| Crystal | Space group | System | Method | Remark | Result |
|---|---|---|---|---|---|
| Ga0.625Al0.375P/Ga0.6875In0.3125P interface, coherently strained to (001)-oriented GaAs | - | - | ML-HSE06+SOC | this method failed a lab check | hole barrier from the first layer into the second -0.10 eV |
| Co dissolved in Ru at 600 K | - | - | ML-r2SCAN | - | free energy of segregation to grain boundaries -0.33 eV |
| amorphous Si0.5Bi0.27Ti0.23O1.86 | - | - | ML-r²SCAN+rVV10 | a learned potential made the glass | density 4.45 g/cm³ |
| Cs2BaPaSe4 | P2/m | - | ML-G0W0 with spin-orbit coupling | - | estimated band gap 2.00 eV |
| β-Sc2O3/β-Ga1.75Al0.25O3 interface, coherently strained to (010)-oriented β-In0.5Ga1.5O3 | - | - | an ML model of a dielectric-dependent hybrid+SOC | this method failed a lab check | hole barrier from the first layer into the second 0.01 eV |
| P63mc BeO(11-20) on I4/mmm Ba4As2O(001) | - | - | ML-r²SCAN+rVV10 | this method failed a lab check | work of separation 0.60 J/m² |
| amorphous Si0.61P0.29Ca0.1O2.04 | - | - | ML-r²SCAN+rVV10 | a learned potential made the glass | density 2.39 g/cm³ |
| La3Os4Ru3Rh6 | I4/mmm | - | ML-r²SCAN, quasi-harmonic to first order | - | mean linear thermal expansion at 300 K by r2SCAN 7.8 10⁻⁶/K |
| a-AlLuO3/GaN gate stack | - | - | ML-r²SCAN with hybrid band edges | a learned potential made the glass; this method failed a lab check | electron barrier 1.92 eV |
| dihafnium sulfide | P6_3/mmc | S diffusing interstitially, path: the easiest | ML-r²SCAN on a learned potential's paths | - | migration barrier 2.07 eV |
| CsOsH2Br8 | P-1 | neutral vacancy on the Br sublattice (V(Br)), bromine chemical potential at its upper limit | ML-r²SCAN+rVV10 | - | defect formation energy 1.10 eV |
| La2Ni3/SiGe(100) | - | - | ML-r²SCAN with HSE06 band edges | this method failed a lab check | electron barrier 0.46 eV |
| (111)-oriented AcTeCl surface | P4/nmm | from the bulk band edges | ML-r²SCAN+rVV10 | - | ionization potential 4.69 eV |
| amorphous Si50Y33Al17 oxynitride with 50% N | - | - | ML-r2SCAN | a learned potential made the glass | static dielectric constant 12.3 |
| amorphous SiO2/HfO2 with an oxide layer of 75% Dy and 25% Pr | - | - | ML-r2SCAN | a learned potential made the glass; this method failed a lab check; the HfO2 is largely crystalline | threshold shift -0.449 V |
| AgMg2AlTe4 | I-42m | - | ML-PBEsol | - | bulk modulus 41.9 GPa |